Surrogate-model predictions

We ran estimated HSE06 on substitutional Ba on the Hf sublattice next to Li in place of one Hf atom in monoclinic HfO2 and found that its reaction energy gain for Ba_Hf(0) + Li_Hf(0) → Ba_Hf–Li_Hf(0) is 2.28 eV. When a Cr interstitial next to an extra, interstitial H atom in wurtzite AlN is calculated with ML-predicted HSE06, the binding energy for E_F pinned at mid-gap is 0.67 eV. When a complex of a Be_Si substitution and antimony replacing a silicon atom in silicon is calculated with ML-HSE06, the Fermi-level-dependent binding energy at the valence band's top is 1.14 eV. When P on O's site next to Zr on Ga's site in β-Ga2O3 is calculated with estimated HSE06, the fixed-charge binding energy for P_O(+1) + Zr_Ga(+1) → P_O–Zr_Ga(+2) is -0.63 eV. We ran ML-estimated HSE06 on the Cl-on-Si substitution as a nearest neighbour of one N atom in an interstitial position in 4H-SiC and found that its binding energy (positive if they attract) (Cl_Si(-1) + N_i(-1) → Cl_Si–N_i(-2)) is 1.72 eV. When B on In's site next to Zr on In's site in bixbyite In2O3 is calculated with ML-predicted HSE06, the binding energy evaluated at mid-gap is 0.19 eV. We ran ML-estimated HSE06 on a single Te atom replacing O with one Al atom in place of a host Zn atom as its nearest neighbour in wurtzite ZnO (space group P63mc) and found that its binding energy (positive if they attract) (Al_Zn(+1) + Te_O(0) → Al_Zn–Te_O(+1)) is -0.04 eV. When C on O's site next to O on Zr's site in zircon, ZrSiO4 is calculated with surrogate HSE06, the binding energy (positive if they attract) (C_O(0) + O_Zr(-1) → C_O–O_Zr(-1)) is 4.17 eV. When the Si_Ge substitutional defect paired with one Fe atom in an interstitial position at nearest-neighbour distance in diamond-cubic Ge is calculated with ML-HSE06, the pair binding energy for a Fermi level at the conduction band's bottom is 0.09 eV. We ran ML-HSE06 on the B_Zr-F_O pair in Hf0.5Zr0.5O2 in hafnia's polar orthorhombic form, with Hf and Zr in alternate (001) planes and found that its pair binding energy for a Fermi level at the host's own trapped hole's level is 0.37 eV. When a pair made of a vanadium interstitial and nitrogen on the oxygen site in Mg1 O1 is calculated with ML-predicted HSE06, the binding energy Eb (positive = bound) for EF at the VBM is -1.21 eV. When substitutional Be on the Sn site as a nearest neighbour of one H atom in an interstitial position in rutile SnO2 is calculated with surrogate HSE06, the fixed-charge binding energy for Be_Sn(-2) + H_i(+1) → Be_Sn–H_i(-1) is 1.72 eV. We ran surrogate HSE06 on Zr substituting for Ge and Cd occupying one Ge site on neighbouring sites in α-quartz GeO2 and found that its binding energy of the pair in charge state 0 is 0.67 eV. When substitutional Li on the Al sublattice beside Ge substituting for Al in alpha-Al2O3 (space group R-3c) is calculated with ML-HSE06, the neutral complex dissociation energy is 5.53 eV. We ran surrogate HSE06 on the C_O-Cu_i pair in wurtzite BeO and found that its pair binding energy at total charge -3 is 0.3 eV. We ran ML-predicted HSE06 on the 1NN complex of the Si_Zr substitutional defect with the In_Zr substitutional defect in monoclinic ZrO2 and found that its pair binding energy at total charge -3 is -0.1 eV. We ran surrogate HSE06 on Ge on C's site next to interstitial F in diamond (C) and found that its equilibrium binding energy at mid-gap is -0.27 eV. When Nb substituting for In next to a single Zn atom replacing In in cubic InP (space group F-43m) is calculated with estimated HSE06, the binding energy (positive if they attract) (Nb_In(0) + Zn_In(-1) → Nb_In–Zn_In(-1)) is 0.03 eV. When interstitial F next to interstitial Li in α-quartz SiO2 is calculated with estimated HSE06, the binding energy (positive if they attract) (F_i(-1) + Li_i(+1) → F_i–Li_i(0)) is 1.49 eV. When the 1NN complex of Ga at a site normally held by B with the Be-on-B substitution in h-BN (space group P63/mmc) is calculated with surrogate HSE06, the binding energy (positive if they attract) (Fermi level at the valence band's top) is 0.46 eV. We ran ML-estimated HSE06 on zirconium at a zinc site beside potassium at an indium site in InGaZnO4 (space group P2/m) (an ordered alloy) and found that its fixed-charge binding energy for K_In(-2) + Zr_Zn(+2) → K_In–Zr_Zn(0) is 1.24 eV. We ran ML-predicted HSE06 on a nearest-neighbor pair of a Mg atom occupying a Ge site and C substituting for Si in SiGe, ordered as zinc blende (the real alloy is random) and found that its association energy for C_Si(0) + Mg_Ge(0) → C_Si–Mg_Ge(0) is 0.83 eV. When Zr on the Ga sublattice paired with one Nb atom in place of a host Ga atom at nearest-neighbour distance in wurtzite GaN is calculated with estimated HSE06, the binding energy (positive if they attract) (Nb_Ga(+2) + Zr_Ga(+1) → Nb_Ga–Zr_Ga(+3)) is -0.76 eV. When substitutional Sn on the Si site paired with C on the N sublattice at nearest-neighbour distance in beta-Si3N4 (space group P63/m) is calculated with ML-predicted HSE06, the binding energy (attraction positive) for C_N(-1) + Sn_Si(0) → C_N–Sn_Si(-1) is 0.16 eV.